Estimates, from a fitted model

# ML-estimated a-axis lattice constant [Å]; ML-estimated elastic modulus [GPa]; ML-estimated Debye temperature Θ_D [K]; ML-estimated highest Γ-point phonon frequency [cm^-1]
CeCsO2 (R-3m, no. 166) | 3.746, 90, 263, 406
B2CMn2Y (I4/mmm, no. 139) | 3.861, 254, 571, 883
HgBaPH (P4/nmm, no. 129) | 4.444, 53, 197, 912
Ho4Ca3O9 (R3, no. 146) | 6.86, 162, 418, 659
Hf0.97Zr0.03Cu0.05Se2 (P-3m1, no. 164) | 3.730, 57, 193, 233
Zr3Zn4O10 (I4/mmm, no. 139) | 4.808, 190, 507, 735
Ta3Mn2AgO10 (P4/mmm) | 4.949, 176, 391, 848
Ag6Hg3As4Se12 (R3) | 8.53, 30.3, 143, 259
Fe2Pt (Fd-3m) | 4.927, 164, 295, 254
CuSc7Br12 (R-3, no. 148) | 11.30, 39.3, 207, 285
CaFe1.52Rh0.48Si2 (I4/mmm, no. 139) | 4.225, 162, 415, 410
TbCa2SbO6 (Fm-3m, no. 225) | 7.33, 194, 505, 743
YNi4Cr (P6/mmm, no. 191) | 5.310, 176, 392, 312
V2CsSbO8 (P-3, no. 147) | 6.050, 54, 293, 995
SrKSb (P4/nmm, no. 129) | 7.04, 33.7, 197, 150
K3Sb2Br9 (P-3m1, no. 164) | 7.58, 17.3, 141, 215